Estimated by a model fitted to DFT

I4/mmm NbPd3(112) on C2/m Sr2Ru3O10(100) was studied in ML-predicted r²SCAN+rVV10, where its ideal work of separation equals 2.85 J/m^2. Im-3m Ta(110) on Pm-3m LaSn3(111) was studied in ML-predicted r²SCAN+rVV10, where its ideal work of separation equals 2.81 J/m^2. TiAlN₂(001) [rock salt (100)] on CoPt(001) was studied in ML-predicted r²SCAN+rVV10, where its ideal work of separation equals 3.13 J/m^2. P-31c Ti3O(0001) on Fd-3m HfMo2(111) was studied in ML-predicted r²SCAN+rVV10, where its ideal work of separation equals 5.75 J/m^2. Within ML-predicted r²SCAN+rVV10, Nb₅Ge₃(101) on Ti₃Ge(101) is found to have an ideal work of separation of 4.17 J/m^2. SrHg(110) on ThRh₃(111) was studied in ML-predicted r²SCAN+rVV10, where its ideal work of separation equals 2.2 J/m^2. Within ML-predicted r²SCAN+rVV10, Pm-3m LaZn(111) on P41212 Ti5Si4(100) is found to have an ideal work of separation of 2.86 J/m^2. GdTaO₄(010) on K₂PdCl₄(100) was studied in ML-predicted r²SCAN+rVV10, where its ideal work of separation equals 0.25 J/m^2.